Machine-learning estimates, not calculations

Calculations on tetragonal Pt₃Ge(211) on an orthorhombic Nb₂C(100) substrate with estimated r²SCAN+rVV10 yield a work of interfacial separation of 4.2 J/m^2.

Calculations on hexagonal WC(112̄0) on an orthorhombic TiSi(110) substrate with estimated r²SCAN+rVV10 yield a work of interfacial separation of 3.9 J/m^2.

With estimated r²SCAN+rVV10, we obtain for hexagonal TiB₂(0001) on a wolframite InNbO₄(110) substrate (remark: this method failed a lab check: work of separation) a work of interfacial separation of 3.5 J/m^2.

With estimated r²SCAN+rVV10, we obtain for fcc Ni(100) on a cubic BAs(100) substrate (remark: this method failed a lab check: work of separation) a work of interfacial separation of 4 J/m^2.

Calculations on Pm-3m ScAl3(100) on P6/mmm NbB2(0001) with estimated r²SCAN+rVV10 yield a work of interfacial separation of 4.2 J/m^2.

With estimated r²SCAN+rVV10, we obtain for I4/mcm Fe2B(101) on Pnma NiGe(001) a work of interfacial separation of 3.3 J/m^2.

Calculations on tetragonal TaTe₄(100) on a B2 TiTc(100) substrate with estimated r²SCAN+rVV10 yield a work of interfacial separation of 2.6 J/m^2.

With estimated r²SCAN+rVV10, we obtain for Fm-3m NdSe(100) on F-43m ZnS(110) (remark: this method failed a lab check: work of separation) a work of interfacial separation of 0.7 J/m^2.

Calculations on tetragonal CoSn₂(110) on a fcc Pb(100) substrate with estimated r²SCAN+rVV10 yield a work of interfacial separation of 1.2 J/m^2.

With estimated r²SCAN+rVV10, we obtain for α-V₂C(010) on a fluorite CaF₂(111) substrate (remark: this method failed a lab check: work of separation) a work of interfacial separation of 1.3 J/m^2.

Calculations on Ti(0001) deposited on rutile-structured SnO₂(100) with estimated r²SCAN+rVV10 (remark: this method failed a lab check: a work of adhesion's change between two substrates) yield a work of separation (WoS) of 6.4 J/m^2.

With estimated r²SCAN+rVV10, we obtain for R-3m Sb(0001) on P63/mmc NiSb(10-10) a work of interfacial separation of 0.5 J/m^2.

With estimated r²SCAN+rVV10, we obtain for Fm-3m TaN(100) on Pm-3m MgAg(100) a work of interfacial separation of 1.4 J/m^2.

With estimated r²SCAN+rVV10, we obtain for fcc Co(111) on a monoclinic ScNbO₄(010) substrate (remark: this method failed a lab check: work of separation) a work of interfacial separation of 1.1 J/m^2.

Calculations on cubic Ir(111) on a rhombohedral AlF₃(0001) substrate with estimated r²SCAN+rVV10 (remark: this method failed a lab check: work of separation) yield a work of interfacial separation of 0.5 J/m^2.

With estimated r²SCAN+rVV10, we obtain for P42/mnm IrO2(110) on Pnnm CaBr2(100) (remark: this method failed a lab check: work of separation) a work of interfacial separation of 1.2 J/m^2.